A fitted model's guesses for materials that may not exist:

We ran ML-r2SCAN+U+rVV10 on NaMnBr3 (R-3, #148) and found that its electron effective mass m* is 5.1 m₀.
We ran ML-r2SCAN+U on CsSrFe3S6 (P21) and found that its formation energy is -1.07 eV atom⁻¹.